Surrogate-model predictions

Calculations on C2/m CoGe(100) on Fddd TiGe2(111) with ML-predicted r2SCAN+rVV10 yield a work of separation of 2.65 J/m².
With ML-predicted r2SCAN+rVV10, we obtain for orthorhombic ZrPtGe(100) grown on trigonal AgScSe2(10-14) (remark: this method failed a lab check: work of separation) a work of separation of 2.7 J/m².
Calculations on Pt(111) deposited on Li2CO3(001) (zabuyelite structure) with ML-predicted r2SCAN+rVV10 (remark: this method failed a lab check: a work of adhesion's change between two substrates) yield a work of separation of 0.55 J/m².
With ML-predicted r2SCAN+rVV10, we obtain for Pm-3n Mo3Ge(100) on Pnma LaBO3(101) (remark: this method failed a lab check: work of separation) a work of separation of 1.54 J/m².
With ML-predicted r2SCAN+rVV10, we obtain for cubic HfN(100) grown on tetragonal Ti5Si4(100) a work of separation of 2.68 J/m².
Calculations on fcc Ag(110) grown on trigonal ThCu2P2(10-11) with ML-predicted r2SCAN+rVV10 (remark: this method failed a lab check: work of separation) yield a work of separation of 1.31 J/m².
Calculations on cubic PbS(110) grown on cubic Rb2Se(110) with ML-predicted r2SCAN+rVV10 yield a work of separation of 0.72 J/m².
Calculations on rhombohedral Ti5Al2C3(0001) grown on trigonal TiSe2(0001) with ML-predicted r2SCAN+rVV10 yield a work of separation of 2.88 J/m².
With ML-predicted r2SCAN+rVV10, we obtain for hexagonal Ta3AlC2(0001) grown on β-Ta2N(11-2-1) a work of separation of 5.14 J/m².
Calculations on orthorhombic HfSi(210) grown on tetragonal TaAs(001) with ML-predicted r2SCAN+rVV10 yield a work of separation of 3.75 J/m².
Calculations on cubic ZrO2(111) grown on enargite Cu3AsS4(010) with ML-predicted r2SCAN+rVV10 yield a work of separation of 0.67 J/m².
Calculations on cubic BaTe(100) grown on rhombohedral BaGeF6(10-10) with ML-predicted r2SCAN+rVV10 yield a work of separation of 0.35 J/m².
Calculations on Au(001) deposited on LaAlO3(10−14) (rhombohedral perovskite structure) with ML-predicted r2SCAN+rVV10 (remark: this method failed a lab check: a work of adhesion's change between two substrates) yield a work of separation of 0.9 J/m².
With ML-predicted r2SCAN+rVV10, we obtain for Rh(001) deposited on VC(001) (rock salt structure) (remark: this method has passed no lab check, and failed one on pairs that react) a work of separation of 3.84 J/m².
With ML-predicted r2SCAN+rVV10, we obtain for hexagonal Ta3AlC2(0001) grown on orthorhombic Pd7Se4(110) a work of separation of 3.96 J/m².
Calculations on wurtz-stannite AgCd2GaS4(100) grown on tetragonal Sr3SiO5(101) with ML-predicted r2SCAN+rVV10 yield a work of separation of 1.12 J/m².
Calculations on P6/mmm TiB2(10-11) on Fm-3m BaO(100) with ML-predicted r2SCAN+rVV10 (remark: this method failed a lab check: work of separation) yield a work of separation of 1.15 J/m².
Calculations on trigonal PtS2(0001) grown on orthorhombic Sr2Ge(100) with ML-predicted r2SCAN+rVV10 yield a work of separation of 1.12 J/m².
With ML-predicted r2SCAN+rVV10, we obtain for tetragonal CoPt(100) grown on monoclinic LuNbO4(110) (remark: this method failed a lab check: work of separation) a work of separation of 1.11 J/m².
With ML-predicted r2SCAN+rVV10, we obtain for tetragonal Mo5Ge3(100) grown on cubic BAs(110) (remark: this method failed a lab check: work of separation) a work of separation of 1.65 J/m².
With ML-predicted r2SCAN+rVV10, we obtain for cubic AlAs(110) grown on orthorhombic InGaN2(100) [wurtzite (11-20)] a work of separation of 1.44 J/m².
With ML-predicted r2SCAN+rVV10, we obtain for rhombohedral KNdTe2(10-14) grown on cubic GaN(110) a work of separation of 1.08 J/m².
Calculations on CsCl-type NdCd(100) grown on cubic LaMg(100) with ML-predicted r2SCAN+rVV10 yield a work of separation of 2.09 J/m².
With ML-predicted r2SCAN+rVV10, we obtain for tetragonal RbAlF4(111) grown on tetragonal Ca2ZnN2(001) a work of separation of 0.7 J/m².